Machine-learning estimates, not calculations

ML-predicted r2SCAN+rVV10 gives K(110) grown on NaBr(110) (remark: this method failed a lab check: work of separation) an ideal work of separation (W_sep) of 0.3 J m-2.

ML-predicted r2SCAN+rVV10 predicts that fcc Co(100) grown on In6WO12(12-3-1) (remark: this method failed a lab check: work of separation) has an ideal work of separation (W_sep) of 1.91 J m-2.

ML-predicted r2SCAN+rVV10 predicts that MnPt(110) grown on MnBi(10-10) has an ideal work of separation (W_sep) of 1.96 J m-2.

ML-predicted r2SCAN+rVV10 gives CaMg2As2(0001) grown on Sr3Ti2O7(001) an ideal work of separation (W_sep) of 1.22 J m-2.

ML-predicted r2SCAN+rVV10 predicts that P63/mmc Tl(10-10) on Fm-3m Ni(111) has an ideal work of separation (W_sep) of 2.25 J m-2.

ML-predicted r2SCAN+rVV10 gives FePt(001) grown on hexagonal CuAlO2(10-10) (remark: this method failed a lab check: work of separation) an ideal work of separation (W_sep) of 1.82 J m-2.

ML-predicted r2SCAN+rVV10 predicts that CaZrO3(001) grown on RuIn3(101) has an ideal work of separation (W_sep) of 1 J m-2.

ML-predicted r2SCAN+rVV10 gives P213 RhSi(111) on P63mc GaN(0001)A (remark: this method failed a lab check: work of separation) an ideal work of separation (W_sep) of 4.38 J m-2.

ML-predicted r2SCAN+rVV10 gives Ta2GaC(0001) grown on K3Bi(10-10) (remark: this method failed a lab check: work of separation) an ideal work of separation (W_sep) of 1.16 J m-2.

ML-predicted r2SCAN+rVV10 predicts that Cs2HgO2(101) grown on hexagonal BN(0001) has an ideal work of separation (W_sep) of 0.21 J m-2.

ML-predicted r2SCAN+rVV10 gives Al(111) grown on CuAlTe2(001) (remark: this method failed a lab check: work of separation) an ideal work of separation (W_sep) of 0.78 J m-2.

ML-predicted r2SCAN+rVV10 gives PdTe2(0001) grown on tetragonal GeO2(100) (remark: this method failed a lab check: work of separation) an ideal work of separation (W_sep) of 0.29 J m-2.

ML-predicted r2SCAN+rVV10 predicts that Cu(111) grown on GaGeTe(0001) (remark: this method failed a lab check: work of separation) has an ideal work of separation (W_sep) of 0.68 J m-2.

ML-predicted r2SCAN+rVV10 predicts that InSb(100) grown on CsH(110) has an ideal work of separation (W_sep) of 0.67 J m-2.

ML-predicted r2SCAN+rVV10 gives Nb5B6(010) grown on Ca(110) an ideal work of separation (W_sep) of 2.07 J m-2.

ML-predicted r2SCAN+rVV10 predicts that NiAl(110) grown on CuPN2(110) (remark: this method failed a lab check: work of separation) has an ideal work of separation (W_sep) of 2.66 J m-2.

ML-predicted r2SCAN+rVV10 predicts that Fm-3m Rb2S(110) on F-43m LuNiSb(110) has an ideal work of separation (W_sep) of 1.03 J m-2.

ML-predicted r2SCAN+rVV10 gives TaNi2(110) grown on Hf5Si3(0001) an ideal work of separation (W_sep) of 4.43 J m-2.

ML-predicted r2SCAN+rVV10 predicts that WS2(0001) grown on LiO(0001) has an ideal work of separation (W_sep) of 0.46 J m-2.

ML-predicted r2SCAN+rVV10 predicts that Sb(0001) deposited on ZrC(001) (remark: this method has passed no lab check, and failed one on pairs that react) has a separation work of 0.77 J m-2.

ML-predicted r2SCAN+rVV10 gives Pnnm CrB4(001) on P63/mmc Be(10-11) an ideal work of separation (W_sep) of 3.84 J m-2.

ML-predicted r2SCAN+rVV10 gives TiN(100) grown on AgGaS2(101) (remark: this method failed a lab check: work of separation) an ideal work of separation (W_sep) of 0.92 J m-2.

ML-predicted r2SCAN+rVV10 gives Ag2BaSnS4(010) grown on AlAs(111)B an ideal work of separation (W_sep) of 0.99 J m-2.

ML-predicted r2SCAN+rVV10 gives Pnma SrRuO3(010) on Cmcm Sr3Sn2O7(100) (remark: this method failed a lab check: work of separation) an ideal work of separation (W_sep) of 3.15 J m-2.

ML-predicted r2SCAN+rVV10 predicts that I4/mmm Gd2BiO2(103) on P63/mmc Cd(10-10) has an ideal work of separation (W_sep) of 0.67 J m-2.

ML-predicted r2SCAN+rVV10 predicts that FeNi3(110) grown on Ru(10-10) has an ideal work of separation (W_sep) of 4.39 J m-2.

ML-predicted r2SCAN+rVV10 gives P63/mmc Cd(0001) on I4/mmm Sr4P2O(001) (remark: this method failed a lab check: work of separation) an ideal work of separation (W_sep) of 0.94 J m-2.

ML-predicted r2SCAN+rVV10 predicts that Cu2SnTe3(101) grown on PdHg(110) has an ideal work of separation (W_sep) of 1.17 J m-2.

ML-predicted r2SCAN+rVV10 predicts that Pm-3m MgAu(110) on I4/mmm In(110) has an ideal work of separation (W_sep) of 1.34 J m-2.

ML-predicted r2SCAN+rVV10 predicts that CaAgP(10-10) grown on hexagonal CdSe(10-10) has an ideal work of separation (W_sep) of 1.37 J m-2.

ML-predicted r2SCAN+rVV10 gives I41md NbAs(001) on Fm-3m HfC(100) an ideal work of separation (W_sep) of 3.01 J m-2.

ML-predicted r2SCAN+rVV10 gives PbBr2(101) grown on AgI(110) an ideal work of separation (W_sep) of 0.33 J m-2.